These calculated values have been blurred a little, so none is exact

crystal & space group & case & functional & result \\
\hline
monoclinic ZrO2 & P21/c & Nb on Zr's site next to Sc on Zr's site & approximate hybrid DFT (HSE06) & (-/2-) level relative to the valence band maximum 4.62 eV \\
hexagonal boron nitride & No. 194 & interstitial Mn diffusion, neutral charge state, unpaired electrons: 3 & approximate hybrid DFT (HSE06) & migration energy in the (0 0 1) plane 1 eV \\
diamond cubic Si & Fd-3m & Ga on Si's site next to interstitial Ni & approximate hybrid DFT (HSE06) & pair binding energy (positive = bound) for Ga$_\text{Si}^{-}$ + Ni$_\text{i}^{0}$ + h⁺ -> (Ga$_\text{Si}$-Ni$_\text{i}$)$^{0}$ 0.28 eV \\
monoclinic ordered Hf$_{0.5}$Zr$_{0.5}$O$_{2}$ & No. 7 & defect pair of a F-for-O substitution and a La-for-Hf substitution, an ordered alloy & approximate hybrid DFT (HSE06) & (-/2-) level relative to the valence band maximum 5.52 eV \\